Approximate values from a learned model for materials that may not exist (not calculations).

When Mg₃Ge₂N₂ in I4/mmm is calculated with ML-r2SCAN, the 44 component of the elastic stiffness tensor in Voigt notation is 57.4 GPa.
When HgTl₂GeTe₄ in P-1 is calculated with ML-r2SCAN+rVV10, the E_coh (SOC) is 2.36 eV per atom.